Surrogate-model predictions for real and hypothetical materials.

[ML-r2SCAN+rVV10 with HSE06 band edges] AlN (10-10) (P6_3mc) contacted by TbHg (100) (Pm-3m) (remark: this method failed a lab check; 4f levels left out): electron barrier = 2.4 eV
[ML-r²SCAN] Ru3W (No. 62), (410) surface plane: work function = 4.8 eV
[ML-r²SCAN] Y2CoIrZn (Imm2): plasma frequency = 3.2 eV
[ML-r2SCAN+rVV10] Ge0.812N0.188:H glass (15 at.% H, mass density 1.800 g cm⁻³) (remark: a learned potential made the glass): Young's modulus = 64 GPa
[ML-r²SCAN] amorphous La71Y29 oxynitride with 38% N (remark: a learned potential made the glass): static dielectric constant = 26
[ML-r²SCAN] YSn3 on GaP(110): interface energy = 0.3 J/m²
[ML-HSE] Nb4MoSeO16 (No. 1), Se_{Nb} center (remark: further charges may be stable): transition level above valence band (+1/0) = 2.1 eV
[ML-DD-RSH-CAM] Ba3Te2O9 (No. 194), F_{Te} center (remark: further charges may be stable): transition level above valence band (+1/0) = 2.3 eV